According to ML-r²SCAN+rVV10, the (11-20) surface plane of Cd4MnTe5 (R3m, #160) has an E_vac − E_VBM of 5.5 eV. At the ML model of a dielectric-dependent hybrid + SOC level, the CaSn0.5Ti0.5O3/La0.5Bi0.5Al0.25Sc0.75O3 heterojunction (substrate: BaSn0.5Ti0.5O3(001)) (remark: this method failed a lab check) shows an E_v(CaSn0.5Ti0.5O3) - E_v(La0.5Bi0.5Al0.25Sc0.75O3) of -1.1 eV. According to ML-r²SCAN+rVV10, the (110) surface plane of potassium hexabromohafnate (K2HfBr6) (Fm-3m, #225) has an E_vac − E_VBM of 7.1 eV. According to ML-r²SCAN+rVV10, H24Li18N6O6Te2 (P-1, #2) has a m_h of 7 m_e. According to ML-r²SCAN, the (010) surface plane of O4WZr (Cmmm, #65) has a work function φ of 4.3 eV. According to ML-r²SCAN with HSE06 band edges, AlN (000-1) contacted by ScPt3 (remark: this method failed a lab check) has a Φ_Bn of 2.3 eV. At the ML-r²SCAN level, BaGeMgO4 (P63, #173) shows an electron band mass of 0.4 m_e. At the ML-r²SCAN+rVV10 level, melt-quenched amorphous La0.75Nb0.16Si0.09O1.705 (remark: a learned potential made the glass) shows a ρ of 5.8 g/cm³. According to ML-r²SCAN+rVV10, orthorhombic ZrGe2 (010) deposited on rhombohedral AlF3 (01-12) (remark: this method failed a lab check) has a work of interfacial separation of 0.9 J/m2. At the ML-DD-RSH-CAM level, Sb vacancy in Cs3Sb (P63/mmc) (remark: further charges may be stable) shows a (+/0) charge transition level above the VBM of 1.0 eV. According to ML-r²SCAN, averaged at 300 K, over all directions, EuCa2O3 (P-3m1) has a mean hole effective mass m_h* of 10 m_e. According to ML-r²SCAN+rVV10, amorphous Fe86W8Ti6 oxide (remark: a learned potential made the glass) has a ρ of 5.3 g/cm³. According to ML-r²SCAN with hybrid band edges, a-Lu0.9Sn0.1O0.94N0.4 deposited on GaN (remark: a learned potential made the glass; this method failed a lab check) has a conduction band offset (Lu0.9Sn0.1O0.94N0.4 relative to GaN) of 0.4 eV. According to ML-r²SCAN+U, the (120) surface plane of GeLi2MnO4 (Pmn21, #31) (from the bulk band edges) has an E_vac − E_VBM of 5.2 eV. At the ML-r²SCAN level, Pd2SnU2 (P4/mbm, #127) shows a predicted E_g of 0.0 eV. At the ML-r²SCAN+rVV10 level, Ag3SSe3V (R3m, #160) (remark: without LO-TO splitting) shows a top zone-centre optical mode of 395 cm^-1. At the ML-r²SCAN with HSE06 band edges level, Mo3Si on AlN(0001) (remark: this method failed a lab check) shows a Φ_Bn of 2.4 eV. According to ML-r²SCAN+rVV10 with HSE06 band edges, the WSSe monolayer (S side down)/Cu3Au (111) interface (remark: this method failed a lab check) has a Φ_Bn of 0.5 eV. According to ML-r²SCAN+rVV10, BrH13N2OSe15 (P21, #4) has a m_h of 5 m_e. According to an ML model of a learned potential, amorphous Al52Si48 oxynitride with 40% N has a ρ of 2.8 g/cm³. At the ML-r²SCAN level, O-terminated diamond (111) contacted by PdIn shows an interfacial energy σ of -2.1 J/m2. At the ML-RPBE level, the (2-1-11) surface plane of Co5Ir5Sc8Ta2 (P-31m, #162) shows a ΔE_O (RPBE) of -2.4 eV. According to ML-r²SCAN, AgY4Zn (P42/n, #86) has a formation energy per atom of -0.2 eV per atom. At the ML-r²SCAN+rVV10 with HSE06 band edges level, P63/m Si3N4(11-20) on P43212 Y2Ge2O7(100) shows an E_v(Si3N4) - E_v(Y2Ge2O7) of 1.7 eV. At the ML-r²SCAN level, AlFeSi2 (P21, #4) shows a modulus of elasticity in shear of 108 GPa. At the ML-r²SCAN+rVV10 level, Au2HfO5 (P21/c, #14) (remark: without LO-TO splitting) shows a top zone-centre optical mode of 758 cm^-1. At the ML-r²SCAN level, V6NiTe2 (P-62m) shows a bare plasma frequency ω_pl of 1.5 eV. According to ML-r²SCAN+rVV10, the TaB (111) (CrB type)–Re (0001) interface (remark: this method failed a lab check) has a work of separation (WoS) of 5.3 J/m2. According to an ML model of a dielectric-dependent hybrid + SOC, the BaSn0.5Ge0.5O3/PbHf0.25Ti0.75O3 heterojunction (substrate: SrTiO3(001)) (remark: this method failed a lab check) has an E_c(PbHf0.25Ti0.75O3) - E_c(BaSn0.5Ge0.5O3) of 1.6 eV. At the ML-r²SCAN+rVV10 level, amorphous Si42Fe33Li25 oxide (remark: a learned potential made the glass) shows a ρ of 3.1 g/cm³. According to ML-HSE, O on the C site (O(C)) in H3C2N3O2 (P1, #1) (remark: further charges may be stable) has a (+/0) charge transition level above the VBM of 1.0 eV. At the ML-r²SCAN+rVV10 level, melt-quenched amorphous Si0.45Y0.38B0.17O1.725 (remark: a learned potential made the glass) shows an energy of formation ΔE_f of -3.3 eV per atom.